ErB2O4I (space group P-1, No. 2) by ML-DFT-r2SCAN -> hole mass 1.11 m_e
BaNaHF3 (space group Pn-3m, No. 224) by ML-DFT-r2SCAN -> mean electron effective mass 1.17 electron masses
Y3Ir7Zn2 (space group R-3m, No. 166), (10-11)-oriented surface by an ML model of the study of adsorption in HSE06+D4 (starting from r2SCAN's structures) -> adsorption energy of S by HSE06+D4 -3.09 eV
Y3NiB7 (space group Cmcm, No. 63) by ML-DFT-r2SCAN -> formation energy -0.63 eV per atom
Mg3TeS2 (space group Cc) by ML-DD-r2SCANH with spin-orbit coupling -> estimated band gap 4.21 eV
monolayer Bi2Te3 on Rh(100) by ML-r2SCAN+rVV10 with HSE06 band edges (remark: this method failed a lab check) -> electron barrier -0.51 eV
PtCu3P2 (space group P4/nmm, No. 129) by ML-r2SCAN+rVV10 -> estimated band gap 0.00 eV
ZnAlPTe (space group R3m) by ML-r2SCAN+rVV10 -> mean lattice thermal conductivity with one isotope of each element at 300 K by the Boltzmann equation in r2SCAN 25.1 W/(m K)
Na2TeO4 (space group Pbcn) by ML-r2SCAN+rVV10, averaged at 300 K -> mean hole mass 6.1 mₑ
LaMg6Ag6 (space group P31m) by ML-DFT-r2SCAN -> formation energy -0.19 eV per atom
amorphous Sb25Nb30Se45 by ML-r2SCAN+rVV10 (remark: a learned potential made the glass) -> density 5.76 g/cm³
amorphous 48ZnO·23SiO2·16WO3·13SnO2 by ML-DFT-r2SCAN (remark: a learned potential made the glass) -> static dielectric constant 10.6
SnIr2S4 (space group P4/nnc, No. 126) by ML-DFT-r2SCAN -> mean lattice thermal conductivity with one isotope of each element at 300 K by the Boltzmann equation in r2SCAN 9.7 W/(m K)
Al5Mo2C7 (space group Cmmm), (100) surface by ML-r2SCAN+rVV10 -> work function 4.52 eV
Ca2NCl (space group P63/mmc, No. 194) by ML-DFT-r2SCAN (remark: without LO-TO splitting) -> highest zone-center phonon frequency 488 cm⁻¹
Hg0.375Zn0.375Cd0.25S0.125Se0.5625Te0.3125/GaSb0.8125As0.1875 interface, strained to InP (110) by ML-HSE06 with spin–orbit coupling (remark: this method failed a lab check) -> electron barrier from the first layer into the second 0.71 eV
Y4IrCo (space group F-43m, No. 216) by ML-DFT-r2SCAN -> plasma frequency 1.18 eV
a-Zn0.7B0.3O1.15/GaN stack by ML-r2SCAN with hybrid band edges (remark: a learned potential made the glass; this method failed a lab check) -> electron barrier 0.75 eV
a-Si84Sb16 by ML-r2SCAN+rVV10 (remark: a learned potential made the glass) -> formation energy 0.22 eV/atom
ScMo2O5 (space group P-1, No. 2) by ML-r2SCANh -> formation energy -2.57 eV per atom
Ag2ZnGeTe3S (space group Cm, No. 8), Zn-site vacancy by ML-r2SCAN+rVV10 with HSE06 band edges (remark: further charges may be stable) -> transition level above valence band (0/-1) 0.08 eV
Cu3SiSe3 (space group P3m1, No. 156) by ML-r2SCAN+rVV10 -> bulk modulus 70 GPa
monolayer MoSSe (S side down) contacted by HfSiS by ML-r2SCAN+rVV10 -> unrelaxed work of separation 0.30 J/m²